Estimated by a model fitted to DFT

| Crystal | Theory | Remark | Ideal work of separation [J/m²] |
|---|---|---|---|
| orthorhombic Bi2S3 (100) with a cubic SmRh (110) overlayer | ML-estimated r2SCAN+rVV10 | this method failed a lab check: work of separation | 1.9 |